# Neural-network predictions (not first-principles results)

Calculations on Al2TeS2 [I4_1md] (temperature: 300 K) with ML-r²SCAN+rVV10 yield an isotope-pure lattice thermal conductivity (LTC) of 5.5 W m-1 K-1.